Machine-learning estimates, not calculations

[surrogate r²SCAN+rVV10] PrOI(001)/BaZrO3(100) stack: interfacial work of separation = 0.37 J/m2